Formula & Symmetry & Case & Functional & Remark & Result \\
\hline
ordered Ge₀.₅Si₀.₅As & Pnma & - & ML-r²SCAN+rVV10 & - & average electron effective mass 0.36 m_0 \\
amorphous CaO–ZrO₂ (68 mol% CaO, 32 mol% ZrO₂) & - & - & ML-r²SCAN with HSE06's shift & a learned potential made the glass; this method failed a lab check & estimated E_Tauc 5.10 eV \\
Sc2Se & Cmcm & - & ML-r²SCAN+rVV10 & - & formation energy from the elements -1.20 eV per atom \\
amorphous In₂O₃–ZnO–SiO₂ (43.9 mol% In₂O₃, 41.7 mol% ZnO, 14.4 mol% SiO₂) & - & - & ML-r²SCAN+rVV10 & a learned potential made the glass & formation energy relative to the pure elements -1.87 eV per atom \\
amorphous Al₂O₃–SiO₂–Sc₂O₃ (61.3 mol% Al₂O₃, 31.9 mol% SiO₂, 6.7 mol% Sc₂O₃) & - & - & an ML model of a learned potential & - & specific mass 2.85 g/cc \\
I4̄2d CuBSe₂ (101)/Fm3̄m PbTe (110) stack, coincidence cell 2 & - & - & ML-r²SCAN+rVV10 & this method failed a lab check & ideal work of separation 0.66 J/m2 \\
amorphous Mg₀.₅₁Si₀.₄₉O₁.₃₈N₀.₀₇ & - & - & ML-DFT-r2SCAN & a learned potential made the glass & energy of formation (E_form) -2.82 eV per atom \\
Ba₂CuThS₅ & Cmc2₁ & for T = 300 K & ML-r²SCAN+rVV10 & - & monoisotopic lattice thermal conductivity 1.66 W/mK \\
Al2SeO6 & P-31m & (0001) surface & ML-DFT-r2SCAN & - & VBM depth below vacuum 8.52 eV \\
Li3Tl3NiBr8 & R-3m & - & ML-r²SCAN+rVV10 & - & effective mass of holes 0.74 m_0 \\
KCrGeS₄ & Imma & - & ML-r²SCAN and PBEsol+U & - & ε_s 12.7 \\
Li2Ag6Te4Pb4S7 & P-1 & - & ML-r²SCAN+rVV10, quasi-harmonic to first order & - & direction-averaged linear expansion coefficient α_L(300 K) computed with the r2SCAN functional 16.5 ppm/°C \\
palladium pernitride (PdN₂) & Fm3̄m & (111)-oriented surface & ML-RPBE & - & E_ads of COOH (RPBE) -0.19 eV \\
bct indium & - & dilute solid solution of manganese & ML-DFT-r2SCAN & - & impurity solution energy relative to its pure element 0.41 eV \\
β-In₀.₂₅Ga₁.₇₅O₃/β-In₀.₅Ga₁.₅O₃ heterojunction, coherently strained to (010)-oriented β-Al₀.₇₅Ga₁.₂₅O₃ & - & - & an ML model of a dielectric-dependent hybrid + spin-orbit coupling & this method failed a lab check & VBM of β-In₀.₂₅Ga₁.₇₅O₃ relative to β-In₀.₅Ga₁.₅O₃ -0.09 eV \\
copper aluminum oxide (CuAlO₂) & P6₃/mmc & (101̄0)-oriented surface, from the bulk band edges & ML-DFT-r2SCAN & - & VBM depth below vacuum 5.25 eV \\
Sr₃Hg₂PbW₄Se₈O₄ & Cmm2 & - & ML-DFT-r2SCAN & - & high-frequency dielectric constant ε_∞ (r2SCAN) 8.5 \\
platinum (Pt) & P6₃/mmc & dilute solid solution of aluminum & ML-DFT-r2SCAN & - & impurity solution energy relative to its pure element -2.92 eV \\
amorphous Si₁₃Sb₈Te₄₆Se₃₃ (at.%) & - & - & ML-r²SCAN+D3 & a learned potential made the glass & estimated gap without tail states 1.22 eV \\
W₃Pt gate on a-SiO₂ & - & - & ML-DFT-r2SCAN & a learned potential made the glass & unrelaxed work of separation 1.32 J/m2 \\
Si3PtAs8 & P2/m & - & ML-DFT-HSE06 & - & estimated E_g 0.39 eV \\
V3Sn on CdZnTe2(001) & - & - & ML-DFT-r2SCAN & - & specific interfacial energy 0.94 J/m2 \\
crystalline Ti₃YN₄ gate on a-HfSiO₄ & - & - & ML-DFT-r2SCAN & a learned potential made the glass & unrelaxed work of separation 1.31 J/m2 \\
amorphous Si54Mg36P10 oxide & - & - & ML-r²SCAN+rVV10 & a learned potential made the glass & modulus of elasticity 79 GPa \\
Tl (0001) bonded to LiF (001) (rock salt type) & - & - & ML-r²SCAN+rVV10 with HSE06 band edges & - & Schottky barrier height for electrons 5.75 eV \\
c-BN (001)/Yb interface & - & - & ML-DFT-r2SCAN & - & specific interfacial energy 2.07 J/m2 \\
KFeW₂O₈ & P1̄ & - & ML-r²SCAN+U & - & average electron effective mass 19.7 m_0 \\
amorphous As61Sn6Se33 & - & - & ML-r²SCAN+rVV10 & a learned potential made the glass & formation energy relative to the pure elements 0.01 eV per atom \\
MgAs₄O₈ & P1̄ & - & ML-DD-r²SCANH with spin-orbit coupling & - & estimated E_g 5.68 eV \\
Sr₃Gd₂Ni₂₀Hg₅ & R3̄m & - & ML-r²SCAN, quasi-harmonic to first order & - & direction-averaged linear expansion coefficient α_L(300 K) computed with the r2SCAN functional 13.5 ppm/°C \\
CaCu₂B₃Ir₆Pt & P2/c & - & ML-DFT-r2SCAN & - & formation energy from the elements -0.34 eV per atom \\
AlIrO4 & P21/c & Al and Ir on each other's sites, charge: 0 & ML-DFT-r2SCAN & - & E_f (close antisite pair) 0.60 eV \\